Estimates for ideal, clean interfaces

BaTiO3(100) [Amm2] with a TmAu(100) [Pm-3m] overlayer / estimated r2SCAN+rVV10 (remark: this method failed a lab check: work of separation) / work of separation 2.83 J/m2
Ta2AlC(0001) [P63/mmc] with a Ni3C(10-14) [R-3c] overlayer / estimated r2SCAN+rVV10 / work of separation 5.22 J/m2
Cmcm ScSi(001) on Pmn21 Cu2CdGeS4(010) / estimated r2SCAN+rVV10 (remark: this method failed a lab check: work of separation) / work of separation 1.29 J/m2
Ti3InN(100) [Pm-3m] with a TiRe(100) [Pm-3m] overlayer / estimated r2SCAN+rVV10 / work of separation 5.28 J/m2
KCl(001)/Co(0001) interface / estimated r2SCAN+rVV10 (remark: this method failed a lab check: a work of adhesion's change between two substrates) / work of separation 0.46 J/m2
Pnnm CaCl2(100) on Imma Zn2SnO4(001) [spinel (100)] / estimated r2SCAN+rVV10 / work of separation 0.63 J/m2
TaSi2(0001)/Ni(111) interface / estimated r2SCAN+rVV10 (remark: this method has passed no lab check, and failed one on pairs that react) / work of separation 4.71 J/m2
CuGaS2(101) [I-42d] with an Al(111) [Fm-3m] overlayer / estimated r2SCAN+rVV10 (remark: this method failed a lab check: work of separation) / work of separation 0.94 J/m2